Estimated by a model fitted to DFT

Task: estimate the ML-HSE06 result for one N atom in place of a host O atom directly beside Fe occupying one Hf site in monoclinic HfO2 (remark: shallow levels aren't counted).
Answer: E_C − ε(+2/+1) 3.88 eV

Q: What does ML-predicted HSE06 give for the C_O substitutional defect in the first coordination shell of one Cl atom in place of a host O atom in bixbyite In2O3 (remark: shallow levels aren't counted)?
A: The transition level below conduction band (+5/+3) is 0.72 eV.

Q: What does ML-estimated HSE06 give for Sb on the Ge site paired with a Be atom at an interstitial site in Ge-I?
A: The fixed-charge binding energy for Sb_Ge(+1) + Be_i(0) → Sb_Ge–Be_i(+1) is 0.35 eV.

Q: What does ML-estimated HSE06 give for Nb_Al–V_Al pair, q = -1 in AlAs (F-43m) (zinc-blende)?
A: The energy barrier for diffusion (excluding formation) is 2.03 eV.

Task: estimate the ML-predicted HSE06 result for the nearest-neighbour configuration of Mn occupying one Al site and one Cl atom in place of a host O atom in alpha-Al2O3.
Answer: association energy for Cl_O(+1) + Mn_Al(-2) → Cl_O–Mn_Al(-1) 1.85 eV

Task: estimate the surrogate HSE06 result for interstitial Br diffusion in LaAlO3 (R-3c) (rhombohedral, charge +1).
Answer: activation energy for migration 1.62 eV

Task: estimate the estimated HSE06 result for the Si_O-Sn_Si pair in hafnon, HfSiO4.
Answer: complex binding energy for total charge -4 0.18 eV

Task: estimate the estimated r2SCAN result for Pt migration by the interstitial mechanism in GaSb (F-43m) (zinc-blende, charge 0).
Answer: diffusion barrier 0.54 eV

Q: What does estimated r2SCAN give for Pd migration by the vacancy mechanism in Rh (Fm-3m) (fcc, on Rh's site, paired with a vacancy of Rh)?
A: The migration barrier is 1.8 eV.

Task: estimate the estimated r2SCAN result for Ni_i carrying total charge +2 in tetragonal ZrO2.
Answer: migration barrier 2.3 eV

Task: estimate the estimated HSE06 result for Al on Si's site next to Br on Si's site in 4H-SiC (P63mc) (remark: shallow levels aren't counted).
Answer: -1/-2 ionization level above the VBM 2.9 eV

Task: estimate the estimated HSE06 result for the nearest-neighbour configuration of an extra K atom between lattice sites and interstitial K in α-quartz SiO2 (P3221) (remark: shallow levels aren't counted).
Answer: ε(+2/0) above the valence band maximum 5.05 eV